Machine-learning estimates, not calculations

Crystal	Method	Remark	Interface separation energy [J m-2]
P4/mmm MnPd(001) on Pnma SrZrO3(101)	estimated r2SCAN+rVV10	this method failed a lab check: work of separation	1.7
Cu3Au-type PaIr3(110) deposited on fcc Pt(110)	estimated r2SCAN+rVV10	-	5.7